Estimated by a model fitted to DFT

Crystal; Theory; Remark; Work per unit area to separate the interface into two free surfaces [J/m^2]
I4/mmm In(101) on Fdd2 Sr3P4(100); ML-predicted r²SCAN+rVV10; this method failed a lab check: work of separation; 1.12